Surrogate-model predictions

At the ML-estimated HSE06 level, interstitial Al (Al(i)) diffusion in InGaAs2 (space group #115) (ordered zinc-blende, +1 charge state) shows a migration barrier of 0.95 eV.
According to surrogate r2SCAN, Si-vacancy-assisted migration of Si-site Hf in Si (space group #227) (diamond-cubic, +1 charge state) has a migration barrier of 2.09 eV.